Predictions of a model fitted to DFT for real and hypothetical materials.

Crystal & Theory & n-type Schottky barrier [eV] \\
\hline
La(111)/TiO2-terminated SrTiO3(001) (cubic perovskite structure) stack & ML-r2SCAN+rVV10 with HSE06 band edges & -0.06 \\
RuAl(110)/ZrO2-terminated BaZrO3(001) (cubic perovskite structure) stack & ML-r2SCAN+rVV10 with HSE06 band edges & 1.72 \\
Ti(0001)/SiC(110) (zinc blende structure) stack & ML-r2SCAN+rVV10 with HSE06 band edges & 0.53 \\
Cu(001)/YTaO4(−111) (M′-fergusonite structure) stack & ML-r2SCAN+rVV10 with HSE06 band edges & 1.63 \\
Mg(0001)/AlF3(10−10) (rhombohedral trifluoride structure) stack & ML-r2SCAN+rVV10 with HSE06 band edges & 2.28 \\
Ag(111)/NaF(001) (rock salt structure) stack & ML-r2SCAN+rVV10 with HSE06 band edges & 4.25 \\
Ni(111) on Li2CO3(001) (zabuyelite structure) & ML-r2SCAN+rVV10 with HSE06 band edges & 4.10 \\
Sr(001)/CaO(001) (rock salt structure) stack & ML-r2SCAN+rVV10 with HSE06 band edges & 1.30 \\
Cd(0001)/ZrO2(001) (baddeleyite structure) stack & ML-r2SCAN+rVV10 with HSE06 band edges & 0.91 \\
Ni(001)/LiTaO3(10−10) (lithium niobate structure) stack & ML-r2SCAN+rVV10 with HSE06 band edges & 1.47 \\
Au(111) on LaGaO3(010) (orthorhombic perovskite structure) & ML-r2SCAN+rVV10 with HSE06 band edges & 3.44 \\
Pt3Sn(111) on LiAlO2(100) (γ-LiAlO2 structure) & ML-r2SCAN+rVV10 with HSE06 band edges & 3.02 \\
Ca(111) on LaAlO3(10−14) (rhombohedral perovskite structure) & ML-r2SCAN+rVV10 with HSE06 band edges & 0.69 \\
Re(0001) on In2O3(110) (bixbyite structure) & ML-r2SCAN+rVV10 with HSE06 band edges & -0.33 \\
Rh(111)/Na2O(110) (antifluorite structure) stack & ML-r2SCAN+rVV10 with HSE06 band edges & 1.14 \\
Fe(110)/Sc2Si2O7(110) (thortveitite structure) stack & ML-r2SCAN+rVV10 with HSE06 band edges & 1.82 \\